Estimated by a model fitted to DFT

crystal; theory; remark; work of separation [J/m²]
WN (0001)/Y₄C₅ (010) junction; surrogate r2SCAN+rVV10; -; 4.09
I4/mcm Mo2B(001) on I-4 Zr3Te(100); surrogate r2SCAN+rVV10; -; 3.77
P-3m1 HfTe2(0001) on Fm-3m Cs2TeBr6(111); surrogate r2SCAN+rVV10; this method failed a lab check: work of separation; 0.25
SrSn (111)/Ni₃P (110) junction; surrogate r2SCAN+rVV10; -; 1.7
ScAl₃ (110)/Co₂B (101) junction; surrogate r2SCAN+rVV10; -; 3.84
LuNiSb (100)/cubic GeTe (110) junction; surrogate r2SCAN+rVV10; -; 1.54
Si (111)/CsN₃ (100) junction; surrogate r2SCAN+rVV10; -; 0.67
Sb₂Te (0001)/YNi₂ (111) junction; surrogate r2SCAN+rVV10; -; 2.58
Fm-3m CaO(100) on Fddd RuAl2(111); surrogate r2SCAN+rVV10; -; 1.28
P6/mmm LaGa2(0001) on R-3m KNdS2(0001); surrogate r2SCAN+rVV10; this method failed a lab check: work of separation; 0.72
TiIr₃ (110)/Cu₂ZnGeS₄ (001) junction; surrogate r2SCAN+rVV10; this method failed a lab check: work of separation; 2.31
LaMg₃ (110)/GdSb (100) junction; surrogate r2SCAN+rVV10; -; 1.67
I4/mmm ZrH2(112) on F-43m GaAs(110); surrogate r2SCAN+rVV10; this method failed a lab check: work of separation; 1.48
Hf₃AlN (021)/Co₂AlSi₂ (0001) junction; surrogate r2SCAN+rVV10; -; 3.86
YGe₃ (021)/GaAs (110) junction; surrogate r2SCAN+rVV10; this method failed a lab check: work of separation; 1.15
V₈N (100)/Pd (100) junction; surrogate r2SCAN+rVV10; -; 5.37